All values below are estimates from a machine-learned model of what the named method would give, not calculations or measurements. Some random noise has been added.

Q: What is the estimated r2SCAN interfacial work of separation (both surfaces relaxed, impurity retained by the one that binds it more strongly) for the Mg(0001)/rock salt-type TiN(001) interface after the addition of S at 8.1 atoms per nm² (remark: not checked against measurements)? A: 0.6 J/m2.
Note on the nearest-neighbour pair of substitutional Nb on the Si site and a single Ru interstitial in SiGe (F-43m): binding energy (drop in energy from two distant neutral defects to one neutral pair) with estimated HSE06 is 1.6 eV.
When the vacancy-centred Be2Ga2V cluster in Si (remark: all defects neutral) is treated with estimated HSE06, the total vacancy-dopant binding energy is about 5.51 eV.
Modelling an extra vanadium atom between lattice sites at an interface site in the TiSi2 (C54)/Ge(001) stack (remark: an idealized interface) with estimated r2SCAN, one finds that the segregation energy (energy change on moving the dopant from inside the semiconductor to its most stable interface site) is -3.58 eV.
Density functional theory with estimated HSE06 puts the pair stabilization energy (energy saved by combining two neutral defects into a neutral complex) for the V_N defect next to P substituting for N in wurtzite GaN at about 1.1 eV.
Result for Co(0001) on SiO2(0001) (quartz structure) with 11.3 atoms of S per square nanometre where the two meet (remark: not checked against measurements), estimated r2SCAN level, separation energy per unit area (after relaxation, impurity kept on the side that minimizes the energy): 0.2 J/m².
Estimated HSE06 puts the binding energy for the O vacancy and the La_Mg substitutional defect in adjacent positions in the rock-salt MgO lattice (remark: all defects neutral) at 0.7 eV.
In estimated HSE06, the defect-pair binding energy associated with Zn substituting for Hf paired with Ge on the Hf sublattice at nearest-neighbour distance in Hf0.5Zr0.5O2 in hafnia's polar orthorhombic form, with Hf and Zr in alternate (001) planes (remark: all defects neutral) is 1.2 eV.
[estimated r2SCAN] The best-site segregation energy for RhO2 on Si(110) with a substitutional Bi atom at the interface (remark: an idealized interface) is -2.4 eV.
According to estimated r2SCAN, the segregation energy (best interface site versus semiconductor bulk, negative values favour pile-up) for a single F interstitial at an interface site in the Sc5Si3/SiGe(001) stack (remark: an idealized interface) equals about -1.8 eV.
System: a single Pd interstitial at the buried interface of Er3Si5 (AlB2 type with ordered vacancies)-covered Ge(001) (remark: an idealized interface); functional: estimated r2SCAN; interface segregation energy (referenced to the dopant inside the semiconductor, negative if the best interface site attracts it): -2.58 eV.
If estimated r2SCAN+rVV10 is used for β-gallia-type Al2O3(100) covered first with O at a coverage of 1/4 ML and then with In(101) (remark: this method failed a lab check: a work of adhesion's change between two substrates), the resulting work of separation is 0.6 J/m2.
Going by estimated HSE06, the binding energy (energy released when two neutral defects form a neutral pair) for Cu on the Si sublattice adjacent to Y occupying one Si site in Si (Fd-3m) should be 2.2 eV.
Method: estimated r2SCAN; property: work of adhesion (energy per area to part the interface into relaxed surfaces, leaving the impurity where the energy is lower); structure: a layer of Ag(111) on a substrate of MoB2(01-12) (rhombohedral MoB2 structure) with 0.75 ML of B sandwiched between them (remark: not checked against measurements); value: 1.4 J/m².
In the estimated HSE06 description of interstitial C directly beside Ta on a host lattice site in germanium, the neutral complex binding energy is 2.35 eV.
We consider TiN(001) on Mo-ended A15-type Mo3Si(110) with B at 6.0 atoms per nm² where the two meet (remark: this method has passed no lab check, and failed one on pairs that react), for which the estimated r2SCAN+rVV10 separation energy per unit area (after relaxation, impurity kept on the side that minimizes the energy) is 2.4 J/m2.
For SiGe (F-43m) with F at a site normally held by Si sitting right next to an interstitial Cr atom, estimated HSE06 gives the pair binding energy (energy of the isolated neutral defects minus that of the neutral pair) as about 1.7 eV.
